Estimates, from a fitted model

ML-estimated forbidden gap [electronvolts]
Cs2SiAg2S4, 3.25
barium rhenium bromide BaReBr9, 1.73
molybdenum nickel telluride Mo0.95Ni0.05Te2, 0.71
Cd2BiV0.92As0.08O6, 2.79
barium aluminum selenide Ba0.96Al0.04Se, 3.34
cubic IF (Fm-3m), 2.15
tetragonal Mg12Pb17B8O58 (P-4), 2.47
Al0.4608La0.0192Ga1.46Gd0.06O3, 5.42
In2Hg3Tl4P8S20, 2.23
Ga2Cs2SiSe6, 2.74
AgFe3Tl4Br12Cl2, 1.68
Ag2SrSi0.92Sn0.08S4, 2.07
thulium scandium copper telluride Tm0.25Sc0.75Cu3Te3, 0.28
cesium tin sulfide Cs2SnS4, 2.64
zinc magnesium platinum oxide ZnMgPtO4, 2.50
La4C2Cl4.96Br0.04, 1.19
DyTl3S6, 1.50
Cs3Sb0.98Bi1.02Cl9, 2.81
Ti0.8Ge0.2O2, 3.12
Na3Cu7H4O14, 1.54
strontium zinc terbium oxide SrZnTb2O5, 4.56
CrI0.28Br0.72, 1.65
strontium vanadium copper oxide Sr2V2CuO8, 2.09
YLiGe5O12, 5.24